Ga2TiTe3 (space group C2/m)
functional: ML-DFT-r2SCAN
ε2^inter(1.5 eV): 10.9

CaInAsO (space group P6₃mc)
functional: ML-DFT-r2SCAN
integrated intensity of the strongest infrared absorption band: 921 km/mol

Hf₂CoAuSn₂ intermetallic (space group P3m1)
functional: ML-DFT-r2SCAN
cohesive energy of the solid: 5.06 eV atom⁻¹

ScFe6 (space group P4/nbm)
functional: ML-DFT-r2SCAN
lowest principal unscreened plasma frequency: 3.84 eV